KAlGaAs5O16 (space group P-1) by ML-DFT (r2SCAN) => conduction-band density-of-states effective mass 0.49 m₀
triclinic Y6H15BaO13As3 (space group P-1) by ML-r2SCAN+rVV10 => conduction-band density-of-states effective mass 2.22 m₀